Q: What does ML-r2SCAN give for Ca4TaSi4Pt4Au2 in P-4m2?
A: The least unscreened plasma energy over polarisations is 1.7 eV.